Predictions of a model fitted to DFT for known or invented materials:

tetragonal C<sub>28</sub>H<sub>16</sub>O<sub>10</sub>TaS<sub>4</sub> [I-4] | ML-r2SCAN+rVV10 | electron density-of-states effective mass: 6.7 mₑ
monoclinic MoAmO<sub>4</sub> [C2/c], at 300 K | ML-r2SCAN meta-GGA | v<sub>median</sub> of heat-carrying phonons: 2.39 km s⁻¹
laurionite-type BaOHCl | ML-r2SCAN+rVV10 | vibrational zero-point energy: 99 meV atom⁻¹
monoclinic Nd<sub>5</sub>CSe<sub>4</sub> [C2/m] | ML-r2SCAN meta-GGA | absorptive part ε<sub>2</sub> of the interband dielectric function averaged from 800 to 2500 nm: 7.8
cubic Cu<sub>3</sub>Au(111) on top of rutile RuO<sub>2</sub>(110) | ML-r2SCAN+rVV10 | contact potential difference Φ(Cu<sub>3</sub>Au) − Φ(RuO<sub>2</sub>): -0.52 eV
Mg3Au [P63/mmc] | ML-r2SCAN meta-GGA | elastic tensor component C<sub>11</sub>: 111 GPa
Sr2ZnIn [R3m] | ML-rev-vdW-DF2 | D<sub>calc</sub>: 4.23 g/cm³
trigonal CrNa<sub>3</sub>F<sub>6</sub> [P-31c] | ML-r2SCAN+U | vibrational Helmholtz free energy at 100 K: 47.5 meV atom⁻¹
triclinic Ag<sub>2</sub>In<sub>2</sub>U<sub>2</sub>BaH<sub>2</sub>O<sub>12</sub> [P-1] | ML-r2SCAN + SOC | SOC-corrected r2SCAN band gap: 1.29 eV
cubic Co<sub>2</sub>MnMgSi<sub>2</sub> [P2<sub>1</sub>3] | ML-r2SCAN meta-GGA | elastic modulus (E): 206 GPa
triclinic W<sub>2</sub>CdLi<sub>2</sub>O<sub>8</sub> [P-1] | ML-r2SCAN meta-GGA | cohesion energy calculated with SO coupling: 5.48 eV/atom
AlZrPtLa [F-43m] | ML-r2SCAN+rVV10 | net spin moment: 0.001 Bohr magnetons per atom